Q: What does ML-r2SCAN+rVV10 give for 1L-WSi2N4 supported on NbS2?
A: The unrelaxed work of separation is 0.33 J/m².

Task: estimate the ML-r²SCAN result for the tantalum–zinc anti-site defect pair in Ta3Zn3N (space group Fd-3m, #227) (charge: 0).
Answer: energy to exchange two nearby atoms 3.05 eV